Machine-learning estimates, not calculations

fcc Ac (110)/marcasite-type OsSb2 (110) by surrogate r2SCAN+rVV10 (remark: this method failed a lab check: work of separation) => work of separation (WoS) 2.6 J/m2
Pbcn FeAl3Si2(110) on I4/mcm TiSb2(112) by surrogate r2SCAN+rVV10 => work of separation (WoS) 1.66 J/m2